Machine-learning estimates, not calculations

ML-HSE06 run on HfO2 [Pca21], Co_i defect next to a single H interstitial (remark: shallow levels aren't counted) finished: ε(+3/+2) referenced to the valence band edge = 2.57 eV
estimated HSE06 run on α-Al2O3, S_O-Ti_Al pair (remark: shallow levels aren't counted) finished: 0/-1 ionization level above the VBM = 6.16 eV
ML-estimated HSE06 run on alpha-quartz SiO2, B on Si's site next to interstitial Si (remark: shallow levels aren't counted) finished: location of ε(+1/-1) above the valence band edge = 5.99 eV
ML-HSE06 run on monoclinic ZrO2, Al on Zr's site next to Si on Zr's site (remark: shallow levels aren't counted) finished: (-1/-3) level measured from the valence band maximum = 5.05 eV
surrogate HSE06 run on 4H-SiC, Ge at a site normally held by Si directly beside an interstitial H atom (remark: shallow levels aren't counted) finished: thermodynamic +1/-1 level above the valence band = 1.85 eV